Surrogate-model predictions

[estimated r²SCAN+rVV10] cubic BeSe(110)/orthorhombic InPO4(011) junction: ideal work of separation (W_sep) = 1.3 J m-2
[estimated r²SCAN+rVV10] cubic ScPt(110)/trigonal BaMg2Sb2(10-11) junction (remark: this method failed a lab check: work of separation): ideal work of separation (W_sep) = 1.3 J m-2
[estimated r²SCAN+rVV10] monoclinic Ta2Te3(20-1)/hexagonal TiSe(10-10) junction: ideal work of separation (W_sep) = 0.3 J m-2
[estimated r²SCAN+rVV10] Cmcm CrB(111) on Fm-3m KI(100) (remark: this method failed a lab check: work of separation): ideal work of separation (W_sep) = 0.4 J m-2
[estimated r²SCAN+rVV10] I4/mmm Bi2O2Te(103) on R-3m AgScO2(01-12): ideal work of separation (W_sep) = 0.8 J m-2
[estimated r²SCAN+rVV10] Ru(0001) on TiO2(101) (rutile structure) (remark: this method failed a lab check: a work of adhesion's change between two substrates): separation work = 1.7 J m-2
[estimated r²SCAN+rVV10] cubic HfO2(110)/orthorhombic YAlO3(100) junction: ideal work of separation (W_sep) = 2.5 J m-2
[estimated r²SCAN+rVV10] aragonite-type NdBO3(101)/tetragonal Sr4As2O(001) junction: ideal work of separation (W_sep) = 1.2 J m-2